formula & symmetry & system & theory & remark & transition level above valence band (0/-1) [eV] \\
\hline
ordered Mg0.25Hg0.25Cd0.5Se & I-42m & Ni_Cd & ML-r2SCAN+rVV10 with HSE06 band edges & further charges may be stable & 1.67 \\
Ta2Ni3O8 & Pbam & Ni on Ta's site & ML-HSE & further charges may be stable & 0.89 \\
La4Si2O7Te3 & I41/amd & Zr on La's site & ML-HSE & further charges may be stable & 2.23 \\
Ti2HfN4 & C2/m & V_N & ML-r2SCAN with HSE06 band edges & further charges may be stable & 1.66 \\
Fe2S3 & Cc & Cr_Fe & ML-HSE & further charges may be stable & 1.38 \\
GaBaF5 & P2_12_12_1 & Mg_Ga & ML-DD-RSH-CAM & further charges may be stable & 4.42 \\
Be2PN3 & Imm2 & V_N & ML-r2SCAN with HSE06 band edges & further charges may be stable & 3.92 \\
Cu4KAsS4 & P2_1 & N_S & ML-HSE & further charges may be stable & 0.19 \\